Estimates, from a fitted model

Columns: ML-estimated fundamental gap [eV]; ML-estimated heat conductivity [W/(m K)]; ML-estimated formation enthalpy [eV atom⁻¹]; ML-estimated linear thermal expansion coefficient [10⁻⁶ K⁻¹]
RbZr2BiO6 3.38 1.73 -2.82 6.7
Li0.95Zn0.05Ge1.95Al0.05N3 (#36) 3.87 16.6 -0.51 6.4
NaH2(ClO3)3 7.92 1.48 -0.48 43.2
Ge0.13Sn0.87S 1.25 0.81 -0.48 14.9
AsP3Si2Zn2 2.01 12.0 -0.39 5.9
AgCu3TiS4 1.65 1.06 -0.67 10.5
Cu2.05Zn0.98Sn0.99Se3.6Te0.4 1.00 2.34 -0.46 9.2
Bi3Te0.25Se0.75I 0.20 0.439 -0.23 18.2
Sm0.75Nd0.25CuTeO (#129) 2.07 1.70 -1.96 13.7
Na4.7Co0.3TeO6 2.59 2.58 -1.74 24.1
Li2Al2GeS6 3.83 2.73 -1.18 10.3
Ge0.94Si0.06 0.78 15.3 -0.03 6.5
RbSmO1.98S0.02 4.74 2.43 -2.95 12.9
Sr2B6H4O13 6.71 2.04 -2.47 16.7
Mg2.17Cd0.83As2 1.16 1.66 -0.59 15.9
Cs2Cd0.6Hg5.4S7 1.72 0.463 -0.57 16.7